Neither calculated nor measured, every value below is a machine-learned model's estimate of what the named method would find. Some random noise has been added.

Using ML-estimated HSE06, we find that the E_bind (neutral defects, positive if bound) for a nearest-neighbor Cl_i–Al_Ge pair in diamond-cubic Ge (Fd-3m, no. 227) is 0.8 eV.
For carbon at the sulfur position complexed with cadmium at the zinc position in zincblende zinc sulphide, the pair binding energy (positive = bound) for neutral defects expected from ML-estimated HSE06 is 0.4 eV.
The binding energy (positive if they attract) (between neutral defects) for a H–N defect pair (Hᵢ–Nᵢ) in c-boron nitride, according to ML-estimated HSE06, is 4.3 eV.
Here the pairing energy for neutral pair from neutral constituents (energy cost of separating the pair) for the complex formed by the O interstitial and Pt incorporated on the Cd sublattice (O_i–Pt_Cd) in cubic CdTe is given by ML-estimated HSE06 as 1.5 eV.
Applied to a pair of adjacent defects in WSe<sub>2</sub> monolayer comprising the Fe_W substitutional defect and an extra W atom on the monolayer, ML-estimated HSE06 gives the binding energy (energy released when two neutral defects form a neutral pair) as 2.56 eV.
Within ML-estimated HSE06, the binding energy of the complex for neutral pair from neutral constituents (positive if bound) for a carbon dopant on a silicon site adjacent to a vanadium interstitial defect in zinc-blende Si0.5Ge0.5 (an ordered alloy) comes to about 0.4 eV.
For a vacancy on the titanium sublattice adjacent to a palladium-for-titanium substitution in rutile TiO2, the ML-estimated HSE06 binding energy of the complex (energy cost of separating the pair) for neutral pair from neutral constituents is about 0.1 eV.
For Ir(111) on SrF<sub>2</sub>(110) with 5.3 atoms/nm² of C where the two meet (remark: not checked against measurements), the film-substrate work of separation (including relaxation, with the impurity remaining on the surface where it is more stable) expected from ML-estimated r2SCAN is 0.1 J m-2.
The table lists the ML-estimated HSE06 capture energy (drop in energy on adding one neutral interstitial to the neutral cluster) for α-germanium containing a single Co interstitial attached to a single P4V defect as 3.6 eV.
Note on a Sb-on-Si substitution adjacent to a Nb-on-Ge substitution in zincblende SiGe (ordered alloy phase): Eb (neutral defects, energy cost of separating the pair) with ML-estimated HSE06 is 1.4 eV.
Density functional theory with ML-estimated HSE06 puts the binding energy (positive if they attract) (between neutral defects) for Sc replacing Ca paired with Be replacing Ca (ScCa–BeCa) in CaF<sub>2</sub> (Fm-3m, no. 225) at about 1.3 eV.
Method: ML-estimated HSE06; property: association energy for neutral defects (energy cost of separating the pair); structure: a Ga<sub>Ce</sub>-Li<sub>i</sub> pair in ceria (CeO<sub>2</sub>) (Fm-3m, cubic); value: 2.1 eV.
The ML-estimated r2SCAN result for the dopant segregation energy of the Sn-on-Si substitution at the buried interface of TiNi<sub>2</sub>Ga-covered Si(111) (remark: an idealized interface) is -0.2 eV.
Checked the ML-estimated r2SCAN dopant segregation energy (positive if the dopant prefers the semiconductor interior to every interface site) for an interstitial Pt atom at the amorphous B<sub>0.9</sub>Hf<sub>0.1</sub>O<sub>1.55</sub>/Si(100) interface (remark: an idealized interface; a learned potential made the glass) and got -0.6 eV.
The ML-estimated HSE06 functional places the E$_{bind}$ for neutral pair from neutral constituents (positive means attraction) for a complex of a Mn dopant on a Si site and an Al dopant on a Si site in zinc blende SiGe (compositionally ordered alloy) at about 0.58 eV.
Question: For a tungsten–indium defect pair (W_{Si}–In_{Si}) in zincblende SiGe (F-43m, no. 216, ordered arrangement of the alloy atoms), what is the binding energy (positive if they attract) (between neutral defects) in ML-estimated HSE06? Answer: about 0.59 eV.
The ML-estimated r2SCAN prediction for the segregation energy (negative when the best interface site is more stable than a site inside the semiconductor) of the Sb_Si substitutional defect at the plane of contact between TaGe<sub>2</sub> (CrSi2 type) and Si(110) (remark: an idealized interface) is about -1.06 eV.
The ML-estimated r2SCAN interfacial segregation energy for the Sr (fcc)/Ge(100) heterointerface hosting substitutional Sn (remark: an idealized interface) is -1.05 eV.
